Compound & Space group & Case & Method & Result \\
\hline
CNbO4 & C2/c & at 300 K & ML-r²SCAN & isochoric heat capacity Cv 2.14 MJ/(m³ K) \\
Ba₅Nd₆Sm₄Co₅O₂₅ & P-1, triclinic & - & ML-r2SCAN+U & conduction-band density-of-states effective mass 2.8 m_e \\
PtVBi intermetallic & P-6m2, hexagonal & - & ML-r²SCAN & real part of the relative permittivity at 633 nm 5.7 \\
P21/m V2O5(001) on I4/mmm Na2HgO2(001) & - & - & ML-r2SCAN+rVV10 with HSE06 band edges & conduction band offset of V₂O₅ with respect to Na₂HgO₂ -1.81 eV \\